# Predictions of a model fitted to DFT for materials that may not exist (not first-principles results)

According to ML-r2SCAN+rVV10, Pnma Cr3C(010) on Pmc21 AlGaN2(100) [wurtzite (11-20)] (remark: this method failed a lab check) has a work of separation of 3.98 J m-2.
At the ML-DFT (r2SCAN) level, Pd6YCa5 in Cmmm shows a shear modulus G of 25.4 GPa.